{"compound": "CaSn₂O₅(110) surface", "space_group": "P-1", "system": "from the bulk band edges", "method": "ML-r²SCAN", "ionization potential (IP) [eV]": 6.89}
{"compound": "Sc₂(SeO₄)₃(01-12) surface", "space_group": "R-3", "system": "from the bulk band edges", "method": "ML-HSE06", "ionization potential (IP) [eV]": 9.89}
{"compound": "LiGdAuAl(110) surface", "space_group": "F-43m", "system": "from the bulk band edges", "method": "ML-r²SCAN", "ionization potential (IP) [eV]": 3.48}
{"compound": "dinitrogen pentoxide(20-1) surface", "space_group": "C2/c", "system": "from the bulk band edges", "method": "ML-r²SCAN", "ionization potential (IP) [eV]": 8.49}
{"compound": "TiSi₂O₆(001) surface", "space_group": "P-1", "system": "from the bulk band edges", "method": "ML-HSE06", "ionization potential (IP) [eV]": 9.47}
{"compound": "NiO(PO₄)", "space_group": "Cc", "system": "(010) slab, from the bulk band edges", "method": "ML-HSE06", "ionization potential (IP) [eV]": 9.25}
{"compound": "CsLuMgTe₃(10-10) surface", "space_group": "P6₃/m", "system": "from the bulk band edges", "method": "ML-r2SCAN+rVV10", "ionization potential (IP) [eV]": 4.22}
{"compound": "RbAlP₂O₇(110) surface", "space_group": "P2₁/c", "system": "from the bulk band edges", "method": "ML-HSE06", "ionization potential (IP) [eV]": 8.06}